Estimated by a model fitted to DFT

| Crystal | Method | Remark | Work of separation [J m⁻²] |
|---|---|---|---|
| rhombohedral Sb2Te3 (0001) covered by A15 Nb3Au (100) | ML-estimated r2SCAN+rVV10 | this method failed a lab check: work of separation | 2.4 |
| cubic Li2S (111) covered by cubic V3Ge (100) | ML-estimated r2SCAN+rVV10 | this method failed a lab check: work of separation | 1 |
| orthorhombic Ni3B (011) covered by cubic ZrB12 (100) | ML-estimated r2SCAN+rVV10 | - | 4.3 |
| cubic BaZrO3 (100) covered by β′-TaRu (101) | ML-estimated r2SCAN+rVV10 | this method failed a lab check: work of separation | 2.6 |
| P63/mmc Dy(0001) on I4/mmm SrGa4(112) | ML-estimated r2SCAN+rVV10 | - | 2.1 |
| PbFCl-type BaHCl (001) covered by bcc W (100) | ML-estimated r2SCAN+rVV10 | this method failed a lab check: work of separation | 0.8 |
| defect chalcopyrite ZnIn2Se4 (001) covered by tetragonal Sn (110) | ML-estimated r2SCAN+rVV10 | this method failed a lab check: work of separation | 1 |
| hexagonal Ta4AlC3 (0001) covered by cubic Fe (110) | ML-estimated r2SCAN+rVV10 | - | 5 |
| P63/mmc Hf(0001) on P6/mmm NbAu2(10-11) | ML-estimated r2SCAN+rVV10 | - | 4.3 |
| orthorhombic Y3GaO6 (110) covered by tetragonal ZrO2 (001) | ML-estimated r2SCAN+rVV10 | - | 1.5 |
| orthorhombic ThSe2 (100) covered by B2 TiTc (100) | ML-estimated r2SCAN+rVV10 | this method failed a lab check: work of separation | 2.3 |
| Pm-3m ScRh3(100) on P21/c Pd7Se2(10-1) | ML-estimated r2SCAN+rVV10 | - | 3.7 |
| rhombohedral RbHoS2 (10-14) covered by hexagonal WS2 (0001) | ML-estimated r2SCAN+rVV10 | - | 0.3 |
| rhombohedral KErTe2 (10-11) covered by TiSi2 (001) (Cmcm) | ML-estimated r2SCAN+rVV10 | this method failed a lab check: work of separation | 0.6 |
| trigonal CaCd2Sb2 (0001) covered by cubic ZnSe (100) | ML-estimated r2SCAN+rVV10 | - | 0.7 |
| interface between Sc (0001) and SrHfO3 (001) | ML-estimated r2SCAN+rVV10 | this method failed a lab check: a work of adhesion's change between two substrates | 2.2 |
| antiperovskite Ti3InN (100) covered by Pu2C3-type Y2C3 (100) | ML-estimated r2SCAN+rVV10 | - | 3 |
| Ir(001) on Al-ended Ta2AlC(0001) (211 MAX structure) | ML-estimated r2SCAN+rVV10 | this method has passed no lab check, and failed one on pairs that react | 5.9 |
| cubic BAs (110) covered by β-Mn-type Mo3Al2C (110) | ML-estimated r2SCAN+rVV10 | this method failed a lab check: work of separation | 2.4 |
| tetragonal ZrO2 (100) covered by orthorhombic Fe3Al2Si4 (010) | ML-estimated r2SCAN+rVV10 | this method failed a lab check: work of separation | 2.6 |
| F-43m ZnSe(100) on F-43m InP(110) | ML-estimated r2SCAN+rVV10 | - | 0.6 |
| tetragonal SnO2 (101) covered by orthorhombic Nb3B4 (001) | ML-estimated r2SCAN+rVV10 | this method failed a lab check: work of separation | 4 |
| bcc K (111) covered by fcc Ni (110) | ML-estimated r2SCAN+rVV10 | - | 1.2 |
| C15 LuIr2 (111) covered by cubic PdCu3 (110) | ML-estimated r2SCAN+rVV10 | - | 3.6 |